Estimates, from a fitted model

# ML-estimated direct gap [electronvolts]; ML-estimated formation enthalpy [eV/at.]; ML-estimated high-frequency dielectric constant; ML-estimated θ_D [K]
Ag1 Br2 Rb1: 4.08 -1.26 3.26 140
As1 Ge1 O6 Sb1: 4.30 -1.61 4.29 430
NaGeAs: 1.08 -0.35 10.1 280
Be₀.₉Cd₀.₁S: 4.46 -1.14 5.0 550
N3 W1 Y1 (R3c): 2.29 -1.08 8.6 400
B4 Ge3 O12: 6.37 -2.30 2.65 490
Al1 O1 Pr1 Te2: 1.82 -1.91 7.2 210
Cl1 Fe1 O3: 3.03 -0.60 3.79 300
Na2 O3 Zr1: 5.64 -2.88 3.36 530
Bi1 O8 W2 Zn1: 3.59 -1.95 5.2 310
Ag2 Eu3 Sn2 Te8: 1.23 -0.88 12.0 150
GeS3: 3.08 -0.35 5.4 220
Pbcn Hg3Tb2Nb4S16: 1.54 -1.06 8.8 240
Br2O3: 3.31 -0.04 4.07 190
GeS₀.₅₆Se₀.₄₄: 1.39 -0.33 12.0 240
Al₀.₉₃Ga₁.₀₇O₃: 6.49 -2.83 3.35 730
SrY2Cl8: 6.50 -2.68 3.24 230
Ag1 O16 Pb3 Sb3 Ta2: 3.69 -1.87 4.94 330
Ge₀.₄SSn₀.₆: 1.38 -0.47 11.7 230
Hf1 Rb3 Te4: 1.98 -1.12 4.50 110
Ge1 Na1 Nd1 O4: 5.80 -2.75 3.30 410
Cd4 Mg1 S6 Sr1: 3.11 -1.17 4.86 230
Cu1.6Cd0.4AsH12C4Br5: 3.13 -0.24 3.20 180
KInSi2N4: 4.36 -0.92 4.29 580